Estimated by a model fitted to DFT

| Crystal | Space group | Case | Functional | Result |
|---|---|---|---|---|
| molybdenite (MoS2) | P63/mmc | 1NN complex of the Nb-on-Mo substitution with the Re-on-Mo substitution | ML-estimated HSE06 | binding energy (positive if they attract) (Nb_Mo(-1) + Re_Mo(+1) → Nb_Mo–Re_Mo(0)) 0.35 eV |
| rock-salt MgO | - | In_Mg-Ni_i pair | estimated HSE06 | equilibrium binding energy at mid-gap -0.49 eV |
| 4H-SiC | - | 1NN complex of the V_C defect with substitutional Ag on the Si site | surrogate HSE06 | binding energy (Fermi level at the valence band's top) 2.43 eV |
| zinc-blende GaAs | - | substitutional Cd on the Ga sublattice paired with substitutional Lu on the Ga sublattice | surrogate HSE06 | binding energy for E_F pinned at the conduction band's bottom 0 eV |
| α-quartz SiO2 | - | Ge_Si-Se_O complex | surrogate HSE06 | pair binding energy at total charge +1 0.49 eV |
| alpha-Al2O3 | R-3c | Be_Al-Zr_Al complex | estimated HSE06 | binding energy (positive if they attract) (Be_Al(+1) + Zr_Al(+1) → Be_Al–Zr_Al(+2)) 0.06 eV |
| germanium | - | Ta on Ge's site next to interstitial Ni | ML-estimated HSE06 | association energy for Ta_Ge(+1) + Ni_i(0) → Ta_Ge–Ni_i(+1) 0.09 eV |
| quartz-type GeO2 | - | complex of Sr on the Ge site and Te replacing an O atom | ML-estimated HSE06 | binding energy (positive if they attract) (Fermi level at the host's own trapped hole's level) 3.69 eV |
| wurtzite BeO | - | Li on the Be sublattice paired with the F_i defect at nearest-neighbour distance | ML-estimated HSE06 | binding energy (positive if they attract) (between neutral defects) 2 eV |
| β-Ga2O3 | C2/m | O interstitial beside Be at a Ga site | ML-estimated HSE06 | binding energy evaluated at mid-gap 0.69 eV |
| monoclinic HfO2 | P21/c | beryllium at a hafnium site next to a vacant oxygen site | ML-HSE06 | charge-conserving binding energy for Be_Hf(0) + v_O(+2) → Be_Hf–v_O(+2) 1.67 eV |
| bulk 2H-WSe2 | - | Sb_W-V_W complex | surrogate HSE06 | defect-pair binding energy for Sb_W(-1) + v_W(0) → Sb_W–v_W(-1) 0.4 eV |
| rhombohedral LaAlO3 | - | Zn atom occupying an Al site next to a Be_i interstitial | ML-estimated HSE06 | binding energy (attraction positive) for Zn_Al(+1) + Be_i(+2) → Zn_Al–Be_i(+3) 0.01 eV |
| 2H-WS2 | P63/mmc | W on S's site next to a vacancy of S | surrogate HSE06 | binding energy of the neutral pair 0.23 eV |
| zinc-blende InP | F-43m | zinc substituting for indium beside fluorine substituting for phosphorus | ML-HSE06 | reaction energy gain for F_P(0) + Zn_In(-1) → F_P–Zn_In(-1) 0.36 eV |
| hafnon, HfSiO4 | - | I-on-O substitution in the first coordination shell of Y occupying one Hf site | ML-estimated HSE06 | binding energy for all-neutral constituents 6.33 eV |